Properties predicted by machine learning for possibly hypothetical materials (not first-principles results):

[ML-r2SCAN with HSE06 band edges] Al2La4O9 (P2_1/c), B-for-O substitution (B_O), in the growth that favours it most (remark: further charges may be stable): defect formation energy at mid-gap = 2.35 eV
[an ML model of the study of a defect (r2SCAN+rVV10, against HSE06's band edges)] P2Te2Se (R-3m), F in an interstitial position (F_i) (remark: further charges may be stable): defect formation energy at mid-gap under the most favorable growth conditions = 1.10 eV
[ML-r2SCAN+rVV10 with HSE06 band edges] SrS (Fm-3m), Y-for-Sr substitution (Y_Sr), in the growth that favours it most (remark: further charges may be stable): defect formation energy at mid-gap = -1.14 eV
[ML-r2SCAN+rVV10 with HSE06 band edges] ScSb₃Te₆ (R3̄m), Na on the Sc site, growth conditions giving the lowest defect formation energy (remark: further charges may be stable): defect formation energy at mid-gap = 0.10 eV
[an ML model of the study of a defect (r2SCAN, against HSE06's band edges, with one trapped carrier's self-interaction removed)] CdHgZn14O16 (P4/mmm), Y-for-Zn substitution (Y_Zn) (remark: further charges may be stable): defect formation energy at mid-gap under the most favorable growth conditions = 0.18 eV
[ML-r2SCAN with HSE06 band edges] ordered inverse spinel TiMg2O4, F-for-O substitution (F_O), in the growth that favours it most (remark: further charges may be stable): defect formation energy at mid-gap = -1.11 eV
[ML-r2SCAN+rVV10 with HSE06 band edges] TiLa4B2Se6S5 (P2_1/c), Se-on-La antisite defect (Se_La), in the growth that favours it most (remark: further charges may be stable): defect formation energy at mid-gap = 1.60 eV
[ML-r2SCAN with HSE06 band edges] ZnSiAs2 (I-42d), Si self-interstitial (Si_i), in the growth that favours it most (remark: further charges may be stable): defect formation energy at mid-gap = 4.06 eV
[ML-r2SCAN+rVV10 with HSE06 band edges] CsMgBr3 (Cmc21), Mn on Mg's site, in the growth that favours it most (remark: further charges may be stable): defect formation energy at mid-gap = -0.12 eV
[an ML model of the study of a defect (r2SCAN, against HSE06's band edges)] MgP2 (Pna2_1), W-for-P substitution (W_P) (remark: further charges may be stable): defect formation energy at mid-gap under the most favorable growth conditions = 5.56 eV
[ML-r2SCAN with HSE06 band edges] CuBiS2O8 (P-1), Cl-for-O substitution (Cl_O), in the growth that favours it most (remark: further charges may be stable): defect formation energy at mid-gap = 2.16 eV
[an ML model of the study of a defect (r2SCAN+rVV10, against HSE06's band edges)] InP (F-43m), Zr-for-In substitution (Zr_In) (remark: further charges may be stable): defect formation energy at mid-gap under the most favorable growth conditions = 1.72 eV
[ML-r2SCAN with HSE06 band edges] SiC (P21), B on C's site, in the growth that favours it most (remark: further charges may be stable): defect formation energy at mid-gap = 1.43 eV
[an ML model of the study of a defect (r2SCAN+rVV10, against HSE06's band edges)] CuPS3 (P4_2/mnm), Si-for-P substitution (Si_P) (remark: further charges may be stable): defect formation energy at mid-gap under the most favorable growth conditions = 0.15 eV
[ML-r2SCAN+rVV10 with HSE06 band edges] Cd3SeS2 (Fdd2), Br on S's site, in the growth that favours it most (remark: further charges may be stable): defect formation energy at mid-gap = -0.30 eV